Provenance: each value below was estimated by a machine-learned model emulating the named method, and none was calculated or measured. Some random noise has been added.

This section concerns an extra Ti atom between lattice sites at the plane of contact between Tl (hcp) and SiGe(110) (remark: an idealized interface), whose bulk-to-interface segregation energy in ML-estimated r2SCAN is -1.1 eV.
Going by ML-estimated r2SCAN, the segregation energy (minimum dopant energy over interface sites minus its energy within the semiconductor) for the Nb3Ge (A15)/Si(111) interface with an extra Co atom between lattice sites (remark: an idealized interface) should be -2.03 eV.
For a single Mg atom replacing Ge sitting between the amorphous Ho0.7Si0.3O1.41N0.16 film and the Ge(001) surface (remark: an idealized interface; a learned potential made the glass), we find the ML-estimated r2SCAN interface segregation energy (referenced to the dopant inside the semiconductor, negative if the best interface site attracts it) to be -1.6 eV.
The entry for a substitutional P atom at the interface that SiGe(001) forms with ScAg (remark: an idealized interface) records the ML-estimated r2SCAN interfacial dopant segregation energy as about -1.6 eV.
If you need the best-site segregation energy (interface minus semiconductor interior) for an interface between Hf2Si and SiGe(001) containing Ti at an interstitial site (remark: an idealized interface), ML-estimated r2SCAN gives about -2.76 eV.
The ML-estimated r2SCAN functional places the energy of segregation (dopant at the optimal interface site minus dopant in the semiconductor) for the EuSi2 (ThSi2 type)/SiGe(001) interface with Se on a host lattice site (remark: an idealized interface) at about -1.6 eV.
Here the segregation energy for the ZrNi2Ga/Ge(110) interface with the Mo interstitial (remark: an idealized interface) is given by ML-estimated r2SCAN as -3.4 eV.
The entry for the Mg_Si substitutional defect at the Si(001) face beneath a layer of TaC (remark: an idealized interface) records the ML-estimated r2SCAN minimum segregation energy (interface minus semiconductor interior, at the most favourable site) as about -3.5 eV.
The predicted dopant segregation energy (best interface site relative to the semiconductor interior, negative if the interface is preferred) for interstitial Zn at the amorphous Mg0.8Al0.2O1.1/Si(001) interface (remark: an idealized interface; a learned potential made the glass), using ML-estimated r2SCAN, is -0.2 eV.
